Estimates from a network trained on simulations for known or invented materials (not simulated directly).

[ML-HSE06] Zn4Te3Se (P-43m), Li on Zn's site (remark: further charges may be stable): transition level ε(0/-1) measured from the VBM = 0.06 eV
[ML-r2SCAN with HSE06 band edges] STO (R-3c), N_O center (remark: further charges may be stable): transition level ε(0/-1) measured from the VBM = 1.54 eV
[ML-r2SCAN+rVV10 with HSE06 band edges] SnSeS (P3m1, No. 156), Tb-on-Sn substitution (remark: further charges may be stable; 4f levels left out): transition level ε(0/-1) measured from the VBM = 0.46 eV
[ML-r2SCAN with HSE06 band edges] BeSnAsP (Cc), v_P center (remark: further charges may be stable): transition level ε(0/-1) measured from the VBM = 0.88 eV
[ML-HSE06] MgSn(BO3)2 (R-3), Al on Sn's site (remark: further charges may be stable): transition level ε(0/-1) measured from the VBM = 0.95 eV
[ML-HSE06] Sc3Ta3Ti4Ru2O24 (P4_2nm), Nb_Sc center (remark: further charges may be stable): transition level ε(0/-1) measured from the VBM = 2.38 eV
[ML-r2SCAN with HSE06 band edges] B4As3S4 (P-3), N_S center (remark: further charges may be stable): transition level ε(0/-1) measured from the VBM = 0.58 eV
[ML-DD-RSH-CAM] SrCa3Ge2 (Pmc2_1), Li_Sr center (remark: further charges may be stable): transition level ε(0/-1) measured from the VBM = 0.00 eV